Estimates, from a fitted model

# ML-estimated bulk modulus [GPa]; ML-estimated heat of formation [eV/atom]; ML-estimated volume per atom [Å³]; ML-estimated tensile modulus [GPa]; ML-estimated highest phonon frequency [cm⁻¹]
Hf0.9Zr0.1Be13 (#226) | 135 -0.18 9.06 301 880
PtGeO2 (#74) | 160 -1.25 12.33 172 780
Cr0.05H0.5S2V0.95 (Fdd2) | 60 -0.85 16.25 83 1100
IrCaGe3 | 98 -0.54 19.16 87 260
Ni2As | 165 -0.29 12.21 105 280
Yb0.5Ho0.5O | 134 -3.28 14.31 181 410
TaNa | 37.0 0.26 25.0 45.1 260
Li6PbO5 | 80 -1.86 9.62 133 610
PGe2 | 44.5 -0.07 20.8 87 350
CoTa0.8Nb1.2O6 | 181 -2.60 11.37 199 880
Zr6OsSb2 | 124 -0.71 21.6 173 230
Sc6N5 | 191 -2.00 12.25 303 520
Mn3ErNa2I3O16 | 53 -1.55 13.70 76 830
V7NdO12 | 198 -2.72 10.37 214 690
LaSn0.7Pb2.3 | 49.0 -0.58 29.3 50 120
Fe2HfO5 | 182 -2.45 11.35 208 760